According to ML-HSE06 hybrid DFT, Ag2SiS3 in Cc, #9 has an optical dielectric constant of 5.70. At the ML-r2SCAN+rVV10 with HSE06 band edges level, a TaN(100) contact to monolayer Bi2Te3 (remark: this method failed a lab check) shows an electron Schottky barrier of -0.89 eV. At the ML-r2SCAN meta-GGA level, the (001) surface plane of Cu2MgGeTe4 in I-42m, #121 shows an IP of 4.93 eV. At the ML-HSE06 + SOC level, the junction between InAs1−xPx (x = 0.9375) and In0.875Al0.125As0.125P0.875 grown on In0.49Ga0.51As(001) (remark: this method failed a lab check) shows a conduction band offset ΔE_c (positive if lower in InAs0.0625P0.9375) of 0.14 eV. At the ML-r2SCAN+rVV10 with HSE06 band edges level, Pb(111)/fluorite-type ThO2(110) shows an electron Schottky barrier of 3.09 eV. At the ML-r2SCANh level, Zn7CoSe8 in F-43m (remark: without LO-TO splitting) shows a maximum zone-center phonon frequency (no LO-TO splitting) of 237 cm⁻¹. According to ML-r2SCAN+rVV10, Pd(111)/zinc blende-type BAs(110) (remark: this method failed a lab check) has a work of interfacial separation per unit area of 2.75 J/m^2. At the ML-r2SCAN meta-GGA level, the crystalline ReN/a-ZrO2 interface, with 2 O/nm² at the interface (remark: a learned potential made the glass) shows a work of separation W_sep without relaxation of 2.95 J/m^2. According to ML-r2SCAN with HSE06's shift, amorphous Te49Sb35P16 (remark: a learned potential made the glass; this method failed a lab check) has a predicted Tauc gap of 0.60 eV. At the ML-r2SCAN meta-GGA level, BaAu5Ge2 in Pmm2, #25 shows a plasma frequency of 4.10 eV. According to ML-r2SCAN+rVV10 with HSE06 band edges, I on Te's site in Zn3BeTe4 in P-43m (in the growth that favours it most) (remark: further charges may be stable) has a formation energy for E_F in the middle of the band gap of 1.19 eV. According to ML-r2SCAN and r2SCAN+rVV10, AgC6N2H4SCl in Ima2, #46 has an optical dielectric constant of 3.75. According to ML-r2SCAN+rVV10, double-layer CoIn2Se4 (remark: this method failed a lab check) has a separation work of 0.294 J/m^2. According to ML-r2SCAN meta-GGA, Y2AsPO8 in Cm, #8 has an optical dielectric constant of 3.20. At the ML model of a dielectric-dependent hybrid + SOC level, the junction between KTaO3 and Sr0.5Pb0.5Hf0.75Ge0.25O3 grown on Sr0.5Pb0.5HfO3(001) (remark: this method failed a lab check) shows a valence band offset ΔE_v (positive if lower in Sr0.5Pb0.5Hf0.75Ge0.25O3) of -0.66 eV. At the ML-r2SCAN meta-GGA level, Sr2Ti2Al3Cu4 in Pmmm, #47 shows an electrical resistivity at 300 K of 59 μΩ cm. According to ML-r2SCAN+rVV10, a neutral vacant Y site in Ba2YGaTe5 in Cmc21, #36 (Y-rich) has an E_f of 6.64 eV. At the ML-RPBE level, the (001) surface of Ta7WGe16 in F222 shows an E_ad of N using RPBE of -0.65 eV. According to ML-r2SCAN meta-GGA, NaS4N3 in P-1, #2 has a bulk modulus B of 11.9 GPa. According to ML-r2SCAN meta-GGA, the (001) surface of K5PtI4 in P-1 has an IP of 3.39 eV. At the ML-r2SCAN+U level, SrV8O18 in P2/c, #13 shows a bulk modulus B of 80 GPa. According to ML-r2SCAN meta-GGA, YS5 in P3, #143 has a predicted band gap E_g of 1.41 eV. According to ML-r2SCAN meta-GGA, AgCeF5 in I41/a has a hole effective mass of 11.4 m_e. According to ML-RPBE, the (101) surface plane of Pt4ZnSi3 in Pmn21, #31 has an E_ad of C using RPBE of 3.29 eV.